Estimates, from a fitted model

Columns: ML-estimated thermal conductivity [W/(m K)]; ML-estimated volume per atom V₀ [Å³]; ML-estimated Debye temperature θ_D [K]; ML-estimated shear modulus [GPa]
Rb5Br7 | 0.75, 40, 124, 5.2
Sn4CeGe12 | 9.8, 23, 264, 35.2
DyCsTe2 | 1.18, 39, 163, 17.3
Ru2InV | 8.2, 14.7, 380, 102
Te2NiPb | 4.59, 25, 167, 20.2
SrGd2ZnSe5 | 0.87, 25, 230, 28.7
TlMn3H9 (P42/n, #86) | 2.99, 10.3, 321, 24.2
B2Se3 | 8.7, 22, 204, 12.1
Cu0.272Tl0.408Ag0.3InTe2 | 0.55, 32, 157, 14.6
PdW2TbS8 | 4.40, 21, 225, 22.1
CaTiS3 | 1.00, 20, 369, 34.4
Hg0.95Cd0.05Te | 1.18, 34, 139, 14.4
ZnY4O7 | 4.03, 13.8, 471, 65
K0.96Rb0.04TaO3 | 10.7, 12.8, 503, 123
La0.005Ba1.995Nb2S7 | 0.62, 24, 246, 21.0
AgBe2Ge (R3m, #160) | 36.5, 13.1, 366, 45.7
Sn7Sb6Te15S | 0.497, 31, 169, 17.4
Hg0.1Cd0.9Sn (F-43m, #216) | 25.4, 25, 143, 11.9
Se0.85S0.15 | 1.15, 27, 152, 9.4
BPSe4 | 3.75, 25, 172, 9.6
AgAs0.4P0.6O3 (Pbcm, #57) | 1.25, 12.7, 282, 21.4
ErNdSe3 | 1.12, 26, 233, 31.8
Al5Sm3O12 | 8.3, 11.1, 638, 106
MnBi0.32Sm1.68Se4 | 1.02, 25, 218, 27.5
Ba3N0.893Cl0.047O0.04Bi | 0.82, 34, 151, 16.5
FeK3F5 | 1.74, 16.7, 324, 17.7
CaSrS2 | 7.0, 25, 367, 38.3
Lu2SrS4 | 2.17, 23, 277, 36.4
CrSiS3 | 2.78, 19.2, 337, 24.8
NiMgTe | 3.21, 18.9, 310, 40.3
BaZnIn2 | 15.0, 29, 210, 22.9
Ag3Na3P2 | 1.24, 22, 224, 15.2